{"formula": "HfZr2Ta2Al2Ge", "sg": "Cmcm", "xc": "ML-DFT-HSE06", "predicted Eg [eV]": 0.00}
{"formula": "CsPdF5", "sg": "No. 71", "xc": "ML-DFT-HSE06", "predicted Eg [eV]": 2.55}
{"formula": "GeP", "sg": "No. 194", "xc": "ML-HSE06+D3", "predicted Eg [eV]": 0.68}
{"formula": "Cu5BiO8", "sg": "No. 216", "xc": "ML-HSEsol", "predicted Eg [eV]": 0.15}
{"formula": "Cu2SrSiSe3S", "sg": "P-1", "xc": "ML-DFT-HSE06", "predicted Eg [eV]": 2.38}
{"formula": "SrPa2O6", "sg": "No. 162", "xc": "ML-DFT-HSE06", "predicted Eg [eV]": 5.25}
{"formula": "TiIrHfSn", "sg": "No. 216", "xc": "ML-DFT-HSE06", "predicted Eg [eV]": 0.84}
{"formula": "Mg2In2Po2Te3", "sg": "P-3m1", "xc": "ML-DFT-HSE06", "predicted Eg [eV]": 0.70}
{"formula": "GdBrF", "sg": "P63mc", "xc": "ML-DD-RSH-CAM with spin-orbit coupling", "predicted Eg [eV]": 2.20}
{"formula": "ordered Sr3Ta0.125Nb1.875O8", "sg": "No. 160", "xc": "ML-DFT-HSE06", "predicted Eg [eV]": 5.57}
{"formula": "PtRhAsSe", "sg": "No. 129", "xc": "ML-DFT-HSE06", "predicted Eg [eV]": 0.00}
{"formula": "Y6GeTe2S3", "sg": "No. 12", "xc": "ML-DFT-HSE06", "predicted Eg [eV]": 0.00}
{"formula": "HfSnO4", "sg": "No. 217", "xc": "ML-DD-r²SCANH with spin-orbit coupling", "predicted Eg [eV]": 5.83}
{"formula": "KCu2Ni2S3", "sg": "No. 25", "xc": "ML-DFT-HSE06", "predicted Eg [eV]": 0.16}
{"formula": "Sr2Ca2GePd3Ru3", "sg": "No. 9", "xc": "ML-DFT-HSE06", "predicted Eg [eV]": 0.00}
{"formula": "KPuO2(SbO4)", "sg": "No. 2", "xc": "ML-DFT-HSE06", "predicted Eg [eV]": 2.98}